Estimates, from a fitted model

Each compound, then its ML-estimated band-gap energy [electronvolts]
triclinic BaAl₂SiSe₆ (P1) 3.2
Sr₀.₉Sn₀.₁Se 2.9
In0.87Ga0.13As 0.49
Li₂Cd₀.₆Hg₀.₄GeS₄ 2.8
CsSnBr₁.₃₉Cl₁.₆₁ 2.3
Cs4Zn2Y2Se7 2.7
ErMgP₂ 1.3
cobalt(III) chloride (CoCl₃) 2.3
AlTeO 1.5
LiZn₃PSe₆ 2.4
Si₀.₉₆Ga₀.₀₄ 1.0
triclinic K₂SnAu₂O₄ (P-1) 2.7
RuS1.8624Se0.0576 1.4
Sr₀.₉₆Ca₀.₀₄AgSb 0.75
Li₀.₉Zn₀.₀₆Ge₁.₉₄Ga₀.₁N₃ 3.7
Er₃Mg₀.₅Si₀.₆Ge₀.₄S₇ 2.7
monoclinic Ga₂Si₄O₁₁ (P2₁/c) 6.6
Cs2Pt3O0.04S3.96 1.9
Cu0.12Ag0.88I 2.7
CsZr0.3W1.7O6 (Fd-3m) 3.5
Ho2HfS4.94O0.06 1.5
Si(SO₃)₂ 6.8
Ho₄Nb₃VCd₂O₁₈ 3.3
Er5S6.3Se0.7 2.6
YAsO₃ 3.9
InAs₀.₀₃Sb₀.₉₇ 0.17
EuCl1.92F0.08 3.5
K₀.₉₄Rb₀.₀₆LaS₂ 3.8
Ca₃CoN₃ 0.8
Sn₀.₂₅Pb₀.₇₅I₂ 2.2
SmMg₃As₃ 1.0
K₃NaSn₂.₃Si₀.₇Se₈ 2.2